Machine-learning estimates (not simulated directly):

ML-r2SCAN run on amorphous Sb37Ge9Se41Te13 (remark: a learned potential made the glass) finished: static dielectric constant ε0 = 28.8